1. BiCaCl9CsY (space group P-31c): ML-r2SCAN+rVV10 E_form -2.23 eV atom⁻¹